Estimates from a network trained on simulations for materials that may not exist.

Compound, Symmetry, System, Functional, Remark, Result
NaAg3Ta4O12, Pm, (010) surface, ML-r2SCAN meta-GGA, -, surface energy 1.10 J/m2
FeZrF5, Cmce, (221) surface, ML-r2SCAN meta-GGA, -, surface energy 0.47 J/m2
interface of CaZrO3 with CaGeO3 grown on AgSbO3(001), -, -, an ML model of a dielectric-dependent hybrid + SOC, this method failed a lab check, hole barrier from the first layer into the second -0.17 eV
CrTi2O7, P-3, -, ML-r2SCAN meta-GGA, -, mean electron mass 2.19 m_e
Na2Sr2(SeO4)3, "P213, cubic", -, ML-r2SCAN meta-GGA, -, hole mass 40 m_e
MoW2N3, "Immm, orthorhombic", (001) surface plane, ML-r2SCAN meta-GGA, -, surface energy 1.76 J/m2
amorphous SiO2/HfO2 with an oxide layer of 50% Lu and 50% Sc, -, -, ML-r2SCAN meta-GGA, a learned potential made the glass; this method failed a lab check; the HfO2 is largely crystalline, threshold shift -0.188 V
non-crystalline Zn0.54Si0.46O0.81N0.43, -, -, ML-r2SCAN meta-GGA, a learned potential made the glass, static dielectric constant 9.6